Learned estimates of DFT results for possibly hypothetical materials (not simulated directly):

When LaSmNbInO7 (P1) is calculated with ML-r2SCAN, the vibrational free energy (298 K) is 27 meV/atom. When TiSi (Pnma, No. 62) is calculated with ML-r2SCAN, the vibrational free energy (298 K) is 30 meV/atom. We ran ML-r²SCAN+U on VDyO4 (I4122, No. 98) and found that its vibrational free energy (298 K) is 43 meV/atom. When ZrNH3F4 (P-1, No. 2) is calculated with ML-r²SCAN+rVV10, the vibrational free energy (298 K) is 130 meV/atom. When ZnCl2 (P-3m1, No. 164) is calculated with ML-r²SCAN+U+rVV10, the vibrational free energy (298 K) is -24 meV/atom. When Pd3Ge (Pm-3m, No. 221) is calculated with ML-r2SCAN, the vibrational free energy (298 K) is -40 meV/atom. We ran ML-r²SCAN+rVV10 on GaGeS3 (P-31m, No. 162) and found that its vibrational free energy (298 K) is -2 meV/atom. When Sc2MoO6 (P42/mnm) is calculated with ML-r2SCAN, the vibrational free energy (298 K) is 46 meV/atom. When CdPrAgTe3 (Cmcm, No. 63) is calculated with ML-r²SCAN+rVV10, the vibrational free energy (298 K) is -71 meV/atom. When Rh2PdO6 (P-31m, No. 162) is calculated with ML-r²SCAN+U, the vibrational free energy (298 K) is 52 meV/atom. When Al2ScBH12 (P-1, No. 2) is calculated with ML-r2SCAN, the vibrational free energy (298 K) is 167 meV/atom. We ran ML-r2SCAN on NbC2 (P6222) and found that its vibrational free energy (298 K) is 75 meV/atom.